Predictions of a model fitted to DFT for materials that may not exist:

niobium phosphide (001) contact on germanium(100) / ML-r2SCAN+rVV10 with HSE06 band edges (remark: this method failed a lab check) / electron barrier 0.68 eV
hafnium(0001) contact on SrZn2P2(0001) / ML-r2SCAN+rVV10 with HSE06 band edges (remark: this method failed a lab check) / electron barrier 0.49 eV
vanadium nitride (100) contact on lanthanum stannate (100) / ML-r2SCAN+rVV10 with HSE06 band edges (remark: this method failed a lab check) / electron barrier 1.06 eV
tungsten carbide (10-10) contact on germanium(100), coincidence cell 2 / ML-r2SCAN+rVV10 with HSE06 band edges (remark: this method failed a lab check) / electron barrier 0.58 eV
niobium diselenide (0001) contact on Mg3NF3(100) / ML-r2SCAN+rVV10 with HSE06 band edges (remark: this method failed a lab check) / electron barrier 4.08 eV
AuSn(0001) contact on indium fluoride (10-14) / ML-r2SCAN+rVV10 with HSE06 band edges (remark: this method failed a lab check) / electron barrier 1.25 eV
tetragonal molybdenum dioxide (101) contact on boron carbide (010) / ML-r2SCAN+rVV10 with HSE06 band edges (remark: this method failed a lab check) / electron barrier 2.41 eV
copper(111) contact on copper niobium sulfide (110) / ML-r2SCAN+rVV10 with HSE06 band edges (remark: this method failed a lab check) / electron barrier 0.98 eV